Surrogate-model predictions for possibly hypothetical materials:

amorphous Te57Ti43 oxide
functional: ML-r²SCAN+rVV10
remark: a learned potential made the glass
elastic modulus: 61 GPa

amorphous Te₅₂Zr₄₈
functional: ML-r²SCAN+rVV10
remark: a learned potential made the glass
density (d): 6.13 g cm⁻³

monoclinic GeBiVO₅ in C2/m, No. 12
functional: ML-r2SCAN
hole eff. mass: 6.4 m_0

YAg/c-BN(001)
functional: ML-r2SCAN
specific interface energy γi: 2.02 J m⁻²

tetragonal ZrSnS in P4/nmm, No. 129
functional: ML-HSE06
estimated energy gap: 0.00 eV

rhombohedral RbPt₂S₃ in R3̄m, No. 166, bromine replacing sulfur
functional: ML-r²SCAN with HSE06 band edges
remark: further charges may be stable
E(0/−) - E_VBM: 1.88 eV

monoclinic K₄Mg₃Ag₃As₃P₂(110) surface in P2₁, No. 4
functional: ML-r²SCAN+rVV10
E_vac − E_VBM: 2.78 eV

interface of KTaO₃ with BaSnO₃, strained to K₀.₅Ag₀.₅TaO₃ (001)
functional: an ML model of a dielectric-dependent hybrid with spin–orbit coupling
remark: this method failed a lab check
valence band offset ΔEv (positive if lower in the second layer): 0.30 eV